Estimated by a model fitted to DFT

[ML-estimated r²SCAN+rVV10] cubic GaAs(110) on top of cubic Na2S(111): W_sep = 0.32 J m⁻²
[ML-estimated r²SCAN+rVV10] C2/c Cu6Sn5(110) on Fm-3m CaSe(100) (remark: this method failed a lab check: work of separation): W_sep = 0.68 J m⁻²
[ML-estimated r²SCAN+rVV10] cubic Nb(110) on top of cubic Cr(111): W_sep = 3.64 J m⁻²
[ML-estimated r²SCAN+rVV10] Fd-3m ZrMo2(100) on Pm-3m YPt3(100): W_sep = 5.31 J m⁻²